# ML estimates for possibly hypothetical materials (not first-principles results)

compound & symmetry & system & method & result \\
\hline
cubic double perovskite Ba2BiSbO6 & - & (110) slab & ML-r²SCAN+U & predicted gap at face 2.1 eV \\
P4/mmm TaRu(110) on I-42d CuGaS2(110) & - & - & ML-r²SCAN+rVV10 & shortest distance across 2.4 Å \\
La2Bi6Si3 & P-62m & - & ML-r²SCAN & colour CIELAB (L*) 80 \\
Nb2Tl3Sn5Se13 & Pmmm & - & ML-r²SCAN+rVV10 & density 6.4 g/cm³ \\
GaV3O9 & C2/c & - & ML-r²SCAN & highest longitudinal phonon frequency at gamma 1064 cm-1 \\
Mo2Pt & I41/amd & - & ML-r²SCAN & hydrostatic bulk modulus 277 GPa \\
YZn3Si & Cmcm & - & ML-r²SCAN & magnetic moment 0.00 μB per atom \\
ScFeHf2 & P4mm & - & ML-r²SCAN & unscreened plasma energy of free electrons 3.4 eV \\